Estimates for ideal, clean interfaces

surrogate r2SCAN+rVV10 run on Ti2GaC(0001)/lutetium(0001) junction finished: work of separation = 3.4 J m⁻²
surrogate r2SCAN+rVV10 run on yttrium(0001) in contact with boron oxide (01−11) (trigonal boria type) (remark: this method failed a lab check: a work of adhesion's change between two substrates) finished: work of separation = 1.1 J m⁻²
surrogate r2SCAN+rVV10 run on nickel antimonide (10-10)/AuZn(100) junction finished: work of separation = 1.7 J m⁻²
surrogate r2SCAN+rVV10 run on TiRu(100)/bismuth diselenide (100) junction (remark: this method failed a lab check: work of separation) finished: work of separation = 3.4 J m⁻²
surrogate r2SCAN+rVV10 run on Ba2ZnSb2(110)/tetragonal hafnium oxide (100) junction finished: work of separation = 0.7 J m⁻²
surrogate r2SCAN+rVV10 run on praseodymium hexaboride (111)/CaMg2As2(0001) junction (remark: this method failed a lab check: work of separation) finished: work of separation = 0.8 J m⁻²
surrogate r2SCAN+rVV10 run on osmium(0001)/PtCoO2(0001) junction finished: work of separation = 6.9 J m⁻²
surrogate r2SCAN+rVV10 run on magnesium diboride (0001)/K3OI(110) junction (remark: this method failed a lab check: work of separation) finished: work of separation = 0.7 J m⁻²
surrogate r2SCAN+rVV10 run on gallium arsenide (111)A/thorium dioxide (111) junction finished: work of separation = 1.2 J m⁻²
surrogate r2SCAN+rVV10 run on Al3Sc(111) in contact with ditungsten carbide (101) (ζ-Fe2N type) (remark: this method has passed no lab check, and failed one on pairs that react) finished: work of separation = 3.5 J m⁻²
surrogate r2SCAN+rVV10 run on Ca3SnO(110)/trigonal silica(10-11) junction finished: work of separation = 2.8 J m⁻²
surrogate r2SCAN+rVV10 run on silver(111) in contact with niobium monoxide (110) (niobium monoxide type) (remark: this method has passed no lab check, and failed one on pairs that react) finished: work of separation = 2.1 J m⁻²